| crystal | functional | remark | separation work [J m⁻²] |
|---|---|---|---|
| tin dioxide (110)–nickel monoaluminide (110) interface | ML-r2SCAN+rVV10 | this method failed a lab check | 1.79 |
| Rh(111) on V-ended V3Si(001) (A15 structure) | ML-r2SCAN+rVV10 | this method failed a lab check | 5.31 |
| baddeleyite-structured zirconia(001)–titanium nitride (001) interface | ML-r2SCAN+rVV10 | this method failed a lab check | 1.37 |
| thorium dioxide (111)–gold(001) interface | ML-r2SCAN+rVV10 | this method failed a lab check | 0.84 |
| rock salt-structured tantalum nitride (110)–lanthanum(111) interface | ML-r2SCAN+rVV10 | this method failed a lab check | 3.36 |
| zinc metatitanate (0001)–copper(111) interface | ML-r2SCAN+rVV10 | this method failed a lab check | 1.09 |
| B-terminated titanium diboride (0001)–calcium(111) interface | ML-r2SCAN+rVV10 | this method failed a lab check | 3.76 |
| MoSi-terminated pentamolybdenum trisilicide (110)–gold(111) interface | ML-r2SCAN+rVV10 | this method failed a lab check | 3.08 |
| strontium molybdate (112)–antimony(0001) interface | ML-r2SCAN+rVV10 | this method failed a lab check | 0.33 |
| calcium molybdate (112)–Pt3Sn(111) interface | ML-r2SCAN+rVV10 | this method failed a lab check | 0.62 |
| Ta-terminated tungsten carbide-structured tantalum nitride (10−11)–scandium trialuminide (111) interface | ML-r2SCAN+rVV10 | this method failed a lab check | 3.25 |
| Sr(111) on SiO2(110) (rutile structure) | ML-r2SCAN+rVV10 | this method failed a lab check | 1.78 |
| Si-terminated cobalt monosilicide (111)–platinum(111) interface | ML-r2SCAN+rVV10 | this method failed a lab check | 3.94 |
| yttrium diboride (10−11)–nickel monoaluminide (110) interface | ML-r2SCAN+rVV10 | this method failed a lab check | 2.64 |
| ruthenium dioxide (101)–ruthenium aluminide (110) interface | ML-r2SCAN+rVV10 | this method failed a lab check | 3.08 |
| corundum-structured alumina(11−20)–scandium trialuminide (111) interface | ML-r2SCAN+rVV10 | this method failed a lab check | 1.31 |
| potassium bromide (001)–rhenium(0001) interface | ML-r2SCAN+rVV10 | this method failed a lab check | 0.47 |
| yttrium disilicate (110)–tin(100) interface | ML-r2SCAN+rVV10 | this method failed a lab check | 0.52 |
| zinc metatitanate (0001)–iridium(001) interface | ML-r2SCAN+rVV10 | this method failed a lab check | 1.34 |
| lanthanum oxychloride (001)–scandium trialuminide (111) interface | ML-r2SCAN+rVV10 | this method failed a lab check | 0.32 |
| Rh(001) on Sr2TiO4(001) (K2NiF4 structure) | ML-r2SCAN+rVV10 | this method failed a lab check | 1.35 |
| magnesium oxide (110)–palladium(111) interface | ML-r2SCAN+rVV10 | this method failed a lab check | 1.96 |
| zinc oxide (10−10)–ruthenium aluminide (110) interface | ML-r2SCAN+rVV10 | this method failed a lab check | 1.92 |
| Si-terminated pentatungsten trisilicide (110)–titanium aluminide (101) interface | ML-r2SCAN+rVV10 | this method failed a lab check | 3.49 |